Hint: B5LuO11Zn2 has an ML-estimated volume per atom of 8.7 Å³ per atom.
Typical ML-estimated band gap energy of As1.98V0.02PbO6: 4.08 eV
Properties of C2Cs2O6Sr
ML-estimated refractive index: 1.6
Datasheet — Cu20K3Se13
ML-estimated volume per atom ........ 18.46 Å³